Estimates, from a fitted model

# ML-estimated band gap [eV]; ML-estimated shear modulus [GPa]; ML-estimated bulk modulus K [GPa]; ML-estimated high-frequency permittivity
Ca$_{2.88}$Fe$_{0.12}$Hf$_2$O$_7$: 4.04 79 150 3.8
KNa$_{0.25}$Rb$_{0.75}$S: 3.02 10.2 21 3.2
Tm0.9985Bi0.0015AlO3: 7.68 124 210 3.7
HMn(CN)$_4$: 4.01 11.0 25 3.0
BaMg$_5$S$_6$: 3.87 35.4 59 4.7
HfBa$_2$Se$_2$S$_2$: 1.50 29.1 59 6.5
NaHoGe3S8: 2.74 17.7 34 5.4
SrTi(SbO4)2: 3.28 49.1 80 3.8
NaFe$_{0.97}$O$_{0.03}$Se$_2$: 0.84 10.2 26 6.7
Nd3Ga2.4Al2.6SnO14: 4.95 59 150 3.4
TbSc0.5In0.5O3: 4.50 74 160 4.0
CdHfS$_3$: 2.17 27.4 65 6.9
Sb$_{0.25}$Sc$_{0.75}$AsO$_3$: 3.63 25.3 56 3.8
NaCuHgS2: 1.43 18.4 44 7.0
IrSm$_3$O$_7$ (Cmcm, orthorhombic): 0.69 68 150 6.0
Sn0.99Bi0.01O2: 3.81 101 210 4.0
Al2PbS4: 2.81 20.3 33 6.1
Ba$_3$B$_{1.79}$Sb$_{0.21}$S$_6$: 2.96 16.6 34 4.6
Bi$_2$Sr$_3$Te$_2$Se$_4$: 0.72 22.4 41 12
EuAsS$_3$: 1.58 20.6 41 7.3
AgAlSc$_4$Mg$_2$Te$_{10}$: 0.95 20.4 41 9
CoInO$_3$: 1.48 84 200 5.7
Al$_2$Ho$_6$GeS$_{14}$: 2.64 34.7 75 6.1
VRbO$_2$F$_2$: 2.93 15.9 30 3.0